Surrogate-model predictions

crystal, space group, case, functional, remark, result
C, Fd-3m, P on C's site next to interstitial Co, surrogate HSE06 hybrid DFT, shallow levels aren't counted, donor level (1+/0) above Ev 2.98 eV
Sc2O3 (scandium(III) oxide), No. 206, "W_{i} diffusion, bixbyite, net charge 0", estimated r2SCAN meta-GGA, -, migration barrier 2.14 eV
ZrSiO4, I41/amd, C on O's site next to interstitial Cr, estimated HSE06 hybrid DFT, shallow levels aren't counted, transition level (6+/4+) above Ev 1.57 eV
wurtzite gallium(III) nitride, -, Na-Si pair (Na_{Ga}–Si_{Ga}), ML-HSE06 hybrid DFT, shallow levels aren't counted, acceptor ionization energy (0/1−) 0.8 eV
2H-MoS2, P63/mmc, Ti on Mo's site next to Ti on Mo's site, surrogate HSE06 hybrid DFT, -, binding energy Eb (isolated defects minus complex) for (Ti_{Mo}-Ti_{Mo})³⁻ from Ti_{Mo}²⁻ + Ti_{Mo}¹⁻ -0.69 eV
monoclinic HfO2, P21/c, vacancy of O next to interstitial Cu, ML-estimated HSE06 hybrid DFT, -, binding energy Eb (isolated defects minus complex) for (Vac_{O}-Cu_{i})⁰ from Vac_{O}⁰ + Cu_{i}⁰ 1.71 eV
Si2N2O, Cmc21, Ga on O's site next to a vacancy of N, ML-estimated HSE06 hybrid DFT, -, binding energy Eb (isolated defects minus complex) for (Ga_{O}-Vac_{N})⁰ from Ga_{O}⁰ + Vac_{N}⁰ 2.68 eV
wurtzite zinc(II) oxide, No. 186, Hf-Sn pair (Hf_{Zn}–Sn_{Zn}), ML-estimated HSE06 hybrid DFT, -, binding energy Eb (isolated defects minus complex) for neutral pair from neutral constituents 0.03 eV
h-boron nitride, No. 194, Ga-Nb pair (Ga_{B}–Nb_{B}), ML-HSE06 hybrid DFT, -, binding energy Eb (isolated defects minus complex) for (Ga_{B}-Nb_{B})¹⁺ from Ga_{B}⁰ + Nb_{B}¹⁺ 0.44 eV
hexagonal lanthanum(III) oxide, -, Hf-Co pair (Hf_{La}–Co_{i}), surrogate HSE06 hybrid DFT, -, "binding energy Eb (isolated defects minus complex) for n-type limit, EF = Ec 0.57 eV"
alpha-aluminium oxide, No. 167, Mg-F pair (Mg_{Al}–F_{i}), surrogate HSE06 hybrid DFT, -, binding energy Eb (isolated defects minus complex) for (Mg_{Al}-F_{i})⁰ from Mg_{Al}¹⁻ + F_{i}¹⁺ 1.04 eV
wurtzite AlN, P63mc, Y on Al's site next to Zn on Al's site, ML-HSE06 hybrid DFT, shallow levels aren't counted, acceptor ionization energy (0/1−) 1.02 eV